At the ML-r²SCAN level, ZnGa₃ (R3̄m) shows a plasmonic quality −ε1/ε2 at 633 nm of 1.8.
At the ML-r²SCAN level, CaBaPd₅As₂ (P4/mmm) shows a plasmonic quality −ε1/ε2 at 633 nm of 0.1.
According to ML-r²SCAN, ScNi₃ (R3̄m) has a plasmonic quality −ε1/ε2 at 633 nm of 0.3.
At the ML-r²SCAN level, Sc₂Mn₃Zn (R3) shows a plasmonic quality −ε1/ε2 at 633 nm of 0.2.
According to ML-r²SCAN, Zn₆HgIn₅ (Immm) has a plasmonic quality −ε1/ε2 at 633 nm of 1.6.
According to ML-r²SCAN, Rh₃NiZn₄ (Pmmm) has a plasmonic quality −ε1/ε2 at 633 nm of 0.1.
At the ML-r²SCAN level, Y4ScGa5 (R-3) shows a plasmonic quality −ε1/ε2 at 633 nm of 0.1.
At the ML-r²SCAN level, Ti₃ZnCo₂RhAu (R3) shows a plasmonic quality −ε1/ε2 at 633 nm of 0.0.